Provenance: each value below was estimated by a machine-learned model emulating the named method, and none was calculated or measured. Some random noise has been added.

For reference, the ML-estimated DFT-HSE06 pair binding energy (neutral pair from neutral constituents, energy released on pairing) for a defect pair of the oxygen vacancy and a zirconium-on-germanium substitution (V$_\text{O}$–Zr$_\text{Ge}$) in rutile GeO$_2$ (P4$_2$/mnm) is 0.0 eV.
For reference, the ML-estimated DFT-HSE06 association energy for neutral defects (energy released on pairing) for Bi on N's site next to Re on B's site in BN (F-43m) is 2.4 eV.
The entry for silver(111) in contact with rutile-structured germanium dioxide (101) across an interface containing 14.1 H atoms per square nanometre (remark: this method failed a lab check: a work of adhesion's change between two substrates) records the ML-estimated r2SCAN+rVV10 relaxed film-substrate work of separation as about 0.74 J m⁻².
Within ML-estimated DFT-r2SCAN, the segregation energy (final minus initial energy as the dopant leaves the semiconductor interior for the best interface site) for one C atom in an interstitial position at the interface between trimolybdenum silicide (A15) and silicon(111) (remark: an idealized interface) comes to -1.69 eV.
In the ML-estimated DFT-HSE06 description of Mn on the W sublattice directly beside a single Se vacancy in single-layer tungsten diselenide, the complex binding energy (sum of the two neutral formation energies minus that of the neutral pair) is 0.8 eV.
With exchange and correlation described by ML-estimated r2SCAN+rVV10, the relaxed work of separation (impurity left on the energetically preferred surface) for an overlayer of copper(111) on Nb-terminated niobium diboride (0001) with Cr at an areal density of 13.4 nm^-2 at the buried interface (remark: this method has passed no lab check, and failed one on pairs that react) is 3.90 J m⁻².
Next is B on Ge's site next to vanadium on Ge's site in zinc-blende SiGe (F-43m, an ordered alloy), where ML-estimated DFT-HSE06 puts the pairing energy (neutral defects, energy cost of separating the pair) at 1.11 eV.
Note on a selenium atom occupying a tellurium lattice site paired with vanadium at an interstitial site in Cd1 Te1: binding energy of the complex (isolated defects minus complex) for neutral defects with ML-estimated DFT-HSE06 is 0.11 eV.
For a system consisting of fluorine on the arsenic site complexed with interstitial ruthenium in B3 AlAs, the ML-estimated DFT-HSE06 E$_{bind}$ (neutral defects, isolated defects minus complex) is 1.63 eV.
Going by ML-estimated DFT-r2SCAN, the work of separation after relaxation for lithium(110) bonded to zirconium nitride (001) with B at 4.8 atoms per nm² in between (remark: not checked against measurements) should be 1.8 J m⁻².
ML-estimated r2SCAN+rVV10 puts the interfacial work of separation (both surfaces relaxed, impurity retained by the one that binds it more strongly) for the cadmium(0001)/B-terminated scandium diboride (11-21) interface after the addition of 13.1 N atoms per square nanometre (remark: this method has passed no lab check, and failed one on pairs that react) at 0.77 J m⁻².
Using ML-estimated DFT-HSE06, we find that the binding energy (positive if they attract) (between neutral defects) for a nearest-neighbor V_Ge–Zr_Ge pair in zinc-blende Si₀.₅Ge₀.₅ (F4̄3m, ordered alloy phase) is 2.6 eV.
